# Approximate values from a learned model for materials that may not exist (not simulated directly)

ML-r²SCAN run on Sn3PdO8 [#71], Pd_Sn + Sn_Pd antisite pair, charge: 0 finished: formation energy of a close antisite pair = 0.03 eV
ML-r²SCAN run on Ir2Cu5 [#12], Cu_Ir + Ir_Cu antisite pair, charge: 0 finished: formation energy of a close antisite pair = -0.23 eV
ML-r²SCAN run on NaInSn [#198], Na_In + In_Na antisite pair, charge: 0 finished: formation energy of a close antisite pair = 0.65 eV
ML-r²SCAN run on Cu3MoTe4 [#215], Mo_Te + Te_Mo antisite pair, charge: 0 finished: formation energy of a close antisite pair = 4.84 eV
ML-r²SCAN run on Lu3C2Bi [#194], Lu_Bi + Bi_Lu antisite pair, charge: 0 finished: formation energy of a close antisite pair = 4.86 eV
ML-r²SCAN run on CoFeCr4Te8 [F-43m], Co and Fe on each other's sites, charge: 0 finished: formation energy of a close antisite pair = 0.23 eV
ML-r²SCAN run on Mn4CN3 [Pm-3m], C and N on each other's sites, charge: 0 finished: formation energy of a close antisite pair = 0.21 eV
ML-r²SCAN run on NiZn [#194], Zn_Ni + Ni_Zn antisite pair, charge: 0 finished: formation energy of a close antisite pair = 0.80 eV
ML-r²SCAN run on SrCuGe [#194], Cu_Ge + Ge_Cu antisite pair, charge: 0 finished: formation energy of a close antisite pair = 0.65 eV
ML-r²SCAN run on GaAlSi2As2 [P3m1], Si and Ga on each other's sites, charge: 0 finished: formation energy of a close antisite pair = 0.58 eV
ML-r²SCAN run on YSi2 [Cmcm], Y and Si on each other's sites, charge: 0 finished: formation energy of a close antisite pair = 3.48 eV
ML-r²SCAN run on Ti14Bi8Se [#151], Bi_Ti + Ti_Bi antisite pair, charge: 0 finished: formation energy of a close antisite pair = 2.38 eV
ML-r²SCAN run on Ca2InC [#63], Ca_In + In_Ca antisite pair, charge: 0 finished: formation energy of a close antisite pair = 1.68 eV
ML-r²SCAN run on Fe2Ti2O7 [Fdd2], Fe and Ti on each other's sites, charge: 0 finished: formation energy of a close antisite pair = 0.56 eV
ML-r²SCAN run on ThCo9Si2 [#141], Si_Th + Th_Si antisite pair, charge: 0 finished: formation energy of a close antisite pair = 2.77 eV
ML-r²SCAN run on Ga4As3P [#215], As_Ga + Ga_As antisite pair, charge: 0 finished: formation energy of a close antisite pair = 2.84 eV
ML-r²SCAN run on BaAg3In4 [#123], Ag_Ba + Ba_Ag antisite pair, charge: 0 finished: formation energy of a close antisite pair = 2.09 eV
ML-r²SCAN run on Cs3NaW2O8 [#164], Cs_Na + Na_Cs antisite pair, charge: 0 finished: formation energy of a close antisite pair = 1.45 eV
ML-r²SCAN run on CaPd2Ag10 [#69], Ag_Pd + Pd_Ag antisite pair, charge: 0 finished: formation energy of a close antisite pair = -0.07 eV
ML-r²SCAN run on CsLiSe [P4/nmm], Cs and Li on each other's sites, charge: 0 finished: formation energy of a close antisite pair = 2.53 eV
ML-r²SCAN run on Ti2AlV6Ge4C2 [P-3m1], Ti and V on each other's sites, charge: 0 finished: formation energy of a close antisite pair = 0.20 eV
ML-r²SCAN run on Mn4CrF10 [#166], Mn_Cr + Cr_Mn antisite pair, charge: 0 finished: formation energy of a close antisite pair = 0.61 eV
ML-r²SCAN+rVV10 run on Mo2SeS3 [#187], S_Se + Se_S antisite pair, charge: 0 finished: formation energy of a close antisite pair = -0.17 eV
ML-r²SCAN run on HfZnSi2 [P2/m], Si and Zn on each other's sites, charge: 0 finished: formation energy of a close antisite pair = 0.55 eV
ML-r²SCAN run on NaCu6Se4 [#166], Na_Cu + Cu_Na antisite pair, charge: 0 finished: formation energy of a close antisite pair = 0.89 eV
ML-r²SCAN run on Ca2Pd5In [#139], Pd_In + In_Pd antisite pair, charge: 0 finished: formation energy of a close antisite pair = 1.42 eV
ML-r²SCAN run on LaCrOS2 [#62], Cr_S + S_Cr antisite pair, charge: 0 finished: formation energy of a close antisite pair = 7.14 eV
ML-r²SCAN run on NbPNi [#51], Nb_P + P_Nb antisite pair, charge: 0 finished: formation energy of a close antisite pair = 4.22 eV
ML-r²SCAN run on Pt2Ga [#62], Pt_Ga + Ga_Pt antisite pair, charge: 0 finished: formation energy of a close antisite pair = 1.41 eV
ML-r²SCAN run on In3Zn [#223], Zn_In + In_Zn antisite pair, charge: 0 finished: formation energy of a close antisite pair = 0.38 eV
ML-r²SCAN run on HfMnSi2 [#71], Mn_Si + Si_Mn antisite pair, charge: 0 finished: formation energy of a close antisite pair = 2.20 eV
ML-r²SCAN run on NbFeNiAl [#216], Nb_Ni + Ni_Nb antisite pair, charge: 0 finished: formation energy of a close antisite pair = 1.90 eV